# Properties predicted by machine learning for real and hypothetical materials

ML-r²SCAN run on crystalline Hf3SiC4 on a-Al2O3 (remark: a learned potential made the glass; this method failed a lab check) finished: effective workfunction Φ_eff = 4.37 eV
ML-r²SCAN run on monoclinic PbGe2O6 (C2/c, monoclinic) finished: total (electronic + ionic) dielectric constant = 9.7
ML-r2SCAN+rVV10 run on cubic Y2Th2O7 (Fd-3m, cubic) finished: predicted energy band gap = 3.61 eV
ML-r2SCAN+rVV10 with HSE06 band edges run on tetragonal CsAgTe (P4/nmm, tetragonal), tellurium interstitial (Te_i), in the growth regime where the defect forms most readily (remark: further charges may be stable) finished: defect formation energy E^f for a mid-gap Fermi level = 1.60 eV
ML-r2SCAN+rVV10 run on Ag2CdGeS4 (Pmn21), (010) surface finished: E_vac − E_VBM = 5.67 eV
ML-r²SCAN run on a-TiHfOxNy (Ti:Hf = 90:10, O:N = 50:50) (remark: a learned potential made the glass) finished: static dielectric constant = 35.6
ML-r2SCAN+rVV10 run on a-Sn0.53Pb0.31In0.16O1.61 (remark: a learned potential made the glass) finished: volumetric mass density = 7.07 g cm⁻³
ML-r2SCAN+rVV10 run on cubic Lu2Sn2O7 (110)/tetragonal CuInSe2 (101) junction (remark: this method failed a lab check) finished: work of separation = 0.75 J/m^2
ML-r2SCAN with HSE06 band edges run on rhombohedral NaSbN2 (R-3m, rhombohedral), nickel dopant on a sodium site (Ni_Na) (remark: further charges may be stable) finished: E(0/1-) - E_VBM = 2.45 eV
ML-r²SCAN run on orthorhombic La2B3Ga (Fmmm, orthorhombic) finished: formation energy = -0.51 eV/atom
ML-r2SCAN with HSE06 band edges run on monoclinic Tb3ONSe2 (C2/m, monoclinic), hafnium dopant on a terbium site (Hf_Tb) (remark: further charges may be stable; 4f levels left out) finished: E(1+/0) - E_VBM = 2.85 eV
ML-r2SCAN+rVV10 with HSE06 band edges run on monoclinic Y2MoO6 (100)/orthorhombic BiInO3 (110) interface finished: valence-band edge of Y2MoO6 above that of BiInO3 = -0.45 eV
an ML model of a dielectric-dependent hybrid + SOC run on KTaO3/Ba0.5Pb0.5Zr0.5Ge0.5O3 heterojunction on a (001) K0.5Ag0.5TaO3 substrate (remark: this method failed a lab check) finished: valence-band edge of KTaO3 above that of Ba0.5Pb0.5Zr0.5Ge0.5O3 = -0.78 eV
ML-r²SCAN run on In5Ni4Ga (Cmmm) finished: bulk modulus = 106 GPa
ML-HSE run on triclinic C17H17N3O4 (P1, triclinic) finished: ion-clamped dielectric constant = 2.89
ML-r²SCAN run on monoclinic Ca6SeS5 (C2/m, monoclinic), pair of Ca_Se and Se_Ca antisite defects, charge: 0 finished: total energy change on exchanging the positions of two nearby atoms = 9.29 eV